Values estimated by a neural network for real and hypothetical materials (not calculations)

- oxovanadium(V) phosphate in Ama2, single P ↔ V site swap, charge: 0: ML-r2SCAN+U formation energy of a close antisite pair 1.75 eV
- KTlFeH₂Br₂ in P2/c: ML-r2SCAN+U (remark: without LO-TO splitting) highest optical phonon frequency at Γ 1533 1/cm
- amorphous Nb57Ti32La11 oxide: ML-r2SCAN+rVV10 (remark: a learned potential made the glass) density 4.56 g cm⁻³
- amorphous Sb20As18Ge16S30Te16: an ML model of a learned potential density 4.51 g cm⁻³
- Ag₂YAlO₄ in P3̄m1, single Al ↔ Y site swap, charge: 0: ML-r²SCAN formation energy of a close antisite pair 0.28 eV
- B-terminated ZrB₂(0001) covered by Ti(0001): ML-r2SCAN+rVV10 (remark: this method failed a lab check) separation work 6.59 J/m²
- CsGaPo₂ in C2/c: ML-r²SCAN (remark: without LO-TO splitting) highest optical phonon frequency at Γ 202 1/cm
- CdSnO₂ in Cmcm: ML-HSE06 estimated VBM–CBM gap 1.31 eV
- amorphous Ti58Nb36Hf6 oxide: ML-r2SCAN with HSE06's shift (remark: a learned potential made the glass; this method failed a lab check) estimated optical band gap E_g from the Tauc plot 4.07 eV
- CuMn(AsO₄)₂ in P2₁/m, (011) surface, from the bulk band edges: ML-r²SCAN ionisation energy 8.07 eV
- P-3m1 SrMg2N2(0001) on P-3m1 HfSe2(0001): ML-r2SCAN+rVV10 (remark: this method failed a lab check) ideal work of separation (W_sep) 0.62 J/m²
- CuBe₂O₂F in R3̄m: ML-r2SCAN+U estimated VBM–CBM gap 2.94 eV
- TaO₂(100) covered by tetragonal GeO₂(100): ML-r2SCAN+rVV10 (remark: this method failed a lab check) ideal work of separation (W_sep) 3.10 J/m²
- Tb₂OSeF₂ in P6₃/m, at 300 K: ML-r²SCAN isotopically pure κ_ph 3.3 W/(m·K)
- amorphous Ni₈₃Hf₁₇ alloy: ML-r²SCAN (remark: a learned potential made the glass) density 10.82 g cm⁻³
- Eu₄O₂Li in I4₁/amd, (100) surface: ML-r²SCAN surface energy γ 0.57 J/m²
- CsSn2Br5 in I4/mcm, Cs and Sn on each other's sites, charge: 0: ML-r2SCAN+rVV10 formation energy of a close antisite pair 0.60 eV
- CaSn3Te4 in I4132: ML-HSE06 estimated VBM–CBM gap 0.91 eV
- barium titanium oxide in Ibca, (101) surface: an ML model of the study of adsorption in HSE06 (starting from r2SCAN's structures) energy of adsorption of OH from the Heyd–Scuseria–Ernzerhof (HSE06) functional 1.30 eV
- ordered In₀.₇₅Ga₀.₂₅As in P4̄3m, (100) surface, from the bulk band edges: ML-HSE06 ionisation energy 4.88 eV
- Ba5Nb4O15 in P-3c1, neutral O vacancy, O-rich: ML-HSE06 ΔE_f 5.82 eV
- Cu₅Mn in Cmmm: ML-r²SCAN estimated VBM–CBM gap 0.00 eV
- body-centered tetragonal indium metal, isolated O solute atom: ML-r²SCAN heat of solution with respect to the pure elemental solute -1.09 eV
- a-Se₅₆S₂₃Ga₁₅Sb₆: an ML model of a learned potential density 4.06 g cm⁻³